Rough figures, taken from calculations and perturbed at random

At the approximate DFT (r2SCAN) level, Pd migration by the interstitial mechanism in SiC (space group P63mc) (4H, charge 0) shows an energy barrier for migration within the (0 0 1) plane of 1.27 eV.
According to approximate DFT (r2SCAN), Fe migration by the vacancy mechanism in In2O3 (space group Ia-3) (bixbyite, on In's site, paired with a vacancy of In, charge -3, unpaired electrons: 5) has a 3D migration energy barrier Em of 1.95 eV.